Estimates from a network trained on simulations for real and hypothetical materials (not first-principles results).

According to ML-r²SCAN, Cs2Zn2F7 in No. 65 has an estimated band gap of 0.00 eV.
At the ML-HSE06 level, Cs10Sn2Ge3Te10S5 in No. 1 shows an estimated band gap of 2.17 eV.
According to ML-r2SCAN+U, Sb2MnF12 in No. 1 has a hole mass of 33 m_e.
According to ML-HSE06 + spin-orbit coupling, the In0.5Al0.5As0.4375P0.5625/In0.25Ga0.75As heterojunction, pseudomorphic on InP(001) (remark: this method failed a lab check) has a hole barrier from the first layer into the second of -0.51 eV.
According to ML-r2SCAN+rVV10 with HSE06 band edges, P substituting for S (P_S) in KLiMgS2 in No. 119 (remark: further charges may be stable) has a transition level above valence band (0/-1) of 1.94 eV.
At the ML-r2SCAN+rVV10 and HSE06 level, CsK2CeF6 in No. 1 shows a static dielectric constant of 7.5.
According to ML-r²SCAN, VB2 on an AlGaAs2(110) substrate has an interface energy of 1.68 J/m².
At the ML-r2SCAN+U level, Ag2NiCoF7 in No. 7 (temperature: 300 K) shows an isotopically pure lattice thermal conductivity of 1.11 W/(m K).